Output of a DFT surrogate for real and hypothetical materials (not simulated directly).

Formula	Symmetry	Functional	Remark	Result
Nb2HfO2S4	R3m	ML-r2SCAN+rVV10	-	stiffness coefficient c11 205 GPa
RhGa2Se2	Ibam	ML-r²SCAN	-	average interband dielectric loss factor ε″ over the 800–2500 nm band 10.5
Ba4Cu3Co	Pmm2	ML-r²SCAN	-	wavelength of the dip in R(λ) 458 nm
Zn2Zr2N	R-3m	ML-r²SCAN	probably metallic, and in good metals electrons carry most of the heat	minimal lattice thermal conductivity (k_min) 1.04 W m⁻¹ K⁻¹